ML estimates for possibly hypothetical materials

ML-r2SCAN predicts that the (Mo_Si + Si_Mo) defect complex in Gd$_2$SiMoO$_6$ (P2$_1$/c) (charge: 0) has an energy to exchange two nearby atoms of 1.25 eV.

ML-r2SCAN predicts that the (Mo_Zr + Zr_Mo) defect complex in ZrMoSi (Pnma) (charge: 0) has an energy to exchange two nearby atoms of 1.67 eV.

ML-r2SCAN gives Fe and V on each other's sites in VFeSi2 (Immm) (charge: 0) an energy to exchange two nearby atoms of 1.29 eV.

ML-r2SCAN+rVV10 predicts that Ca and Li on each other's sites in Li2BaCaP2 (P-3m1) (charge: 0) has an energy to exchange two nearby atoms of 1.46 eV.

ML-r2SCAN predicts that In and Ru on each other's sites in RuIn2 (Cmcm) (charge: 0) has an energy to exchange two nearby atoms of 2.22 eV.

ML-r2SCAN gives B and Ga on each other's sites in BGa7 (P-43m) (charge: 0) an energy to exchange two nearby atoms of 1.59 eV.

ML-r2SCAN predicts that the (Au_Pd + Pd_Au) defect complex in Pd$_2$ZrAu (Fm$\bar{3}$m) (charge: 0) has an energy to exchange two nearby atoms of 0.34 eV.

ML-r2SCAN predicts that the (Mg_Zr + Zr_Mg) defect complex in Zr$_3$Mg$_3$N (Fd$\bar{3}$m) (charge: 0) has an energy to exchange two nearby atoms of 1.42 eV.

ML-r2SCAN predicts that the (Sc_Y + Y_Sc) defect complex in Y$_2$Sc$_2$Si$_2$O (I4/mmm) (charge: 0) has an energy to exchange two nearby atoms of 0.77 eV.

ML-r2SCAN gives one phosphorus and one vanadium atom with their lattice sites swapped in VP$_2$ (C2/m) (charge: 0) an energy to exchange two nearby atoms of 4.51 eV.

ML-r2SCAN gives the (Sr_Ir + Ir_Sr) defect complex in Sr$_4$IrO$_6$ (Cm) (charge: 0) an energy to exchange two nearby atoms of 3.30 eV.

ML-r2SCAN predicts that the (Cd_Pd + Pd_Cd) defect complex in CaPdCd (Pnma) (charge: 0) has an energy to exchange two nearby atoms of 0.85 eV.

ML-r2SCAN predicts that Mg and Ir on each other's sites in LaIrMg5 (P4/mmm) (charge: 0) has an energy to exchange two nearby atoms of 1.53 eV.

ML-r2SCAN predicts that In and Sc on each other's sites in Sc4InSbO (Cmcm) (charge: 0) has an energy to exchange two nearby atoms of 2.81 eV.

ML-r2SCAN predicts that the (Ca_Ba + Ba_Ca) defect complex in Ba$_5$CaO$_6$ (C2/m) (charge: 0) has an energy to exchange two nearby atoms of -0.18 eV.

ML-r2SCAN+rVV10 predicts that the (Be_Hg + Hg_Be) defect complex in HgBeSe$_2$ (I$\bar{4}$2d) (charge: 0) has an energy to exchange two nearby atoms of 0.64 eV.

ML-r2SCAN predicts that the (Sc_Ni + Ni_Sc) defect complex in Sc$_6$Ni$_{23}$Ag$_5$Sb$_2$ (R3m) (charge: 0) has an energy to exchange two nearby atoms of 1.23 eV.

ML-r2SCAN gives the (Tm_Ca + Ca_Tm) defect complex in CaTm$_2$O$_4$ (Fd$\bar{3}$m) (charge: 0) an energy to exchange two nearby atoms of 0.93 eV.

ML-r2SCAN predicts that the (Rh_P + P_Rh) defect complex in RhP$_2$ (Fm$\bar{3}$m) (charge: 0) has an energy to exchange two nearby atoms of 2.56 eV.

ML-r2SCAN+rVV10 predicts that the (S_O + O_S) defect complex in C$_{10}$H$_{12}$ClN$_3$O$_3$S (Cc) (charge: 0) has an energy to exchange two nearby atoms of 0.66 eV.

ML-r2SCAN+rVV10 predicts that the (Ga_Lu + Lu_Ga) defect complex in LuGa$_7$Sb$_4$As$_4$ (P$\bar{1}$) (charge: 0) has an energy to exchange two nearby atoms of 1.74 eV.

ML-r2SCAN gives the (Mg_N + N_Mg) defect complex in MgInN (P4/mmm) (charge: 0) an energy to exchange two nearby atoms of 5.52 eV.

ML-r2SCAN predicts that the (Al_N + N_Al) defect complex in AlZr$_7$N$_8$ (Fm$\bar{3}$m) (charge: 0) has an energy to exchange two nearby atoms of 7.47 eV.

ML-r2SCAN+U gives one indium and one vanadium atom with their lattice sites swapped in InV$_3$O$_9$ (P2$_1$/m) (charge: 0) an energy to exchange two nearby atoms of 2.06 eV.